Surrogate-model predictions

ML-estimated HSE06 hybrid DFT gives a complex of tellurium incorporated on the nitrogen sublattice and carbon incorporated on the gallium sublattice in GaN (gallium(III) nitride) (remark: shallow levels aren't counted) a transition level ε(+/2+) measured from the VBM of 2.7 eV.
ML-predicted HSE06 hybrid DFT gives ruthenium interstitial migration in tetragonal InGaAs2 in P-4m2 (ordered zinc-blende, charge state +2) a migration barrier of 0.96 eV.
surrogate HSE06 hybrid DFT gives C on Al's site next to interstitial Co in α-Al2O3 in R-3c a pair binding energy (C_Al^• + Co_i^• → (C_Al–Co_i)^••, positive means attraction) of 1.42 eV.
surrogate HSE06 hybrid DFT gives a complex of sulfur incorporated on the oxygen sublattice and iodine incorporated on the oxygen sublattice in alpha-quartz silicon dioxide in P3221 a pair binding energy (Fermi level at the conduction band minimum, positive means attraction) of 0.65 eV.
surrogate r2SCAN meta-GGA gives silver interstitial migration in monoclinic HfO2 (hafnia) in P21/c (monoclinic, charge state 0) a migration barrier of 2.11 eV.
ML-HSE06 hybrid DFT predicts that a complex of tellurium incorporated on the oxygen sublattice and niobium incorporated on the germanium sublattice in rutile germania in P42/mnm (remark: shallow levels aren't counted) has a transition level ε(+/2+) measured down from the CBM of 2.72 eV.
ML-predicted HSE06 hybrid DFT predicts that a complex of phosphorus incorporated on the nitrogen sublattice and carbon incorporated on the nitrogen sublattice in beta-silicon nitride (remark: shallow levels aren't counted) has a transition level ε(2+/3+) measured from the VBM of 0.26 eV.
ML-HSE06 hybrid DFT gives a complex of zinc incorporated on the gallium sublattice and tungsten incorporated on the gallium sublattice in beta-gallium(III) oxide in C2/m (remark: shallow levels aren't counted) a transition level ε(+/2+) measured down from the CBM of 1.97 eV.
estimated HSE06 hybrid DFT gives La on C's site next to S on C's site in C in Fd-3m (remark: shallow levels aren't counted) a donor ionization energy (0/+) of 1.2 eV.
estimated HSE06 hybrid DFT predicts that a complex of sulfur incorporated on the oxygen sublattice and lutetium incorporated on the zinc sublattice in monoclinic InGaZnO4 (IGZO) in P2/m (modeled as an ordered alloy) has a pair binding energy (neutral defects, positive means attraction) of -0.11 eV.
ML-HSE06 hybrid DFT gives Ca on B's site next to N on B's site in h-BN in P63/mmc a pair binding energy (neutral defects, positive means attraction) of 2.58 eV.
surrogate HSE06 hybrid DFT gives a complex of chlorine incorporated on the arsenic sublattice and beryllium incorporated on the gallium sublattice in GaAs (gallium(III) arsenide) (remark: shallow levels aren't counted) a transition level ε(−/+) measured down from the CBM of 0.14 eV.
estimated HSE06 hybrid DFT gives a complex of gallium incorporated on the oxygen sublattice and copper incorporated on the indium sublattice in bixbyite indium(III) oxide (remark: shallow levels aren't counted) a transition level ε(3+/4+) measured down from the CBM of 1.8 eV.
ML-estimated HSE06 hybrid DFT gives Ga on Si's site next to Y on Si's site in diamond cubic Si in Fd-3m a pair binding energy (neutral defects, positive means attraction) of 1.42 eV.
estimated HSE06 hybrid DFT predicts that Y on In's site next to interstitial H in zinc-blende InP in F-43m has a pair binding energy (Y_In^× + H_i′ → (Y_In–H_i)′, positive means attraction) of 0.26 eV.
ML-r2SCAN meta-GGA gives silver interstitial migration in AlN (aluminum nitride) (charge state +2) a migration barrier of 1.03 eV.
ML-predicted HSE06 hybrid DFT predicts that a complex of nickel incorporated on the zirconium sublattice and gallium incorporated on the silicon sublattice in tetragonal ZrSiO4 (zirconium orthosilicate) in I41/amd (remark: shallow levels aren't counted) has an acceptor ionization energy (−/0) of 1.11 eV.
ML-HSE06 hybrid DFT gives interstitial Fe next to interstitial H in anatase TiO2 in I41/amd a pair binding energy (Fe_i^• + H_i^• → (Fe_i–H_i)^••, positive means attraction) of -0.07 eV.
ML-predicted r2SCAN meta-GGA predicts that Te migration by the vacancy mechanism in BeO in P63mc (wurtzite, on O's site, paired with a vacancy of O, charge 0) has a migration barrier of 5.33 eV.
ML-HSE06 hybrid DFT gives a complex of tin incorporated on the zirconium sublattice and antimony incorporated on the zirconium sublattice in monoclinic zirconium dioxide a pair binding energy (Sb_Zr′ + Sn_Zr′′ → (Sb_Zr–Sn_Zr)′′′, positive means attraction) of -0.14 eV.
ML-estimated r2SCAN meta-GGA predicts that argon interstitial migration in rhombohedral YOF (yttrium oxyfluoride) in R-3m (rhombohedral, charge state 0) has a migration barrier of 1.35 eV.
ML-HSE06 hybrid DFT predicts that calcium interstitial migration in cubic Sc2O3 (scandia) in Ia-3 (bixbyite, charge state +2) has a migration barrier of 1.79 eV.
ML-predicted HSE06 hybrid DFT gives diffusion of silicon-site oxygen via silicon vacancies in hexagonal SiC (silicon carbide) in P63mc (4H, charge state +1) a migration barrier of 7.48 eV.
ML-HSE06 hybrid DFT gives a complex of sodium incorporated on the zinc sublattice and arsenic incorporated on the zinc sublattice in zinc-blende ZnS a pair binding energy (As_Zn′ + Na_Zn′ → (As_Zn–Na_Zn)′′, positive means attraction) of -0.22 eV.